Estimated by a model fitted to DFT

| Crystal | Symmetry | Case | Functional | Remark | Result |
|---|---|---|---|---|---|
| HfZrO4 | Pc | Mg on Hf's site next to interstitial H, an ordered alloy | estimated HSE06 hybrid DFT | shallow levels aren't counted | charge-state transition level (3-/-) under the CBM 1.13 eV |
| β-Ga2O3 | C2/m | C on O's site next to interstitial Mn | estimated HSE06 hybrid DFT | shallow levels aren't counted | charge-state transition level (5+/6+) under the CBM 2.66 eV |
| Si2N2O | Cmc21 | vacancy of O next to interstitial H | estimated HSE06 hybrid DFT | shallow levels aren't counted | charge-state transition level (3-/-) under the CBM 0.01 eV |
| cubic Y2O3 | Ia-3 | Ta on Y's site next to Zr on Y's site | ML-HSE06 hybrid DFT | shallow levels aren't counted | charge-state transition level (2-/-) under the CBM 0.11 eV |